# Machine-learning estimates for materials that may not exist

Task: estimate the ML-r²SCAN+rVV10 with HSE06 band edges result for Ba2Nb5O9(001) [P4/mmm]/Li2Te(111) [Fm-3m] (remark: this method failed a lab check).
Answer: φBn 1.69 eV

Q: What does ML-r²SCAN+rVV10 with HSE06 band edges give for NiSb2(110) [Pnnm]/InAs(110) [F-43m] (remark: this method failed a lab check)?
A: The φBn is -0.24 eV.

Q: What does ML-r²SCAN+rVV10 with HSE06 band edges give for Pnma Ir2Si(010) on Fm-3m ThO2(111) (remark: this method failed a lab check)?
A: The φBn is 2.69 eV.

Task: estimate the ML-r²SCAN+rVV10 with HSE06 band edges result for Hf5Si3(10-10) [P63/mcm]/Ba2OTe(001) [P4/nmm] (remark: this method failed a lab check).
Answer: φBn -0.06 eV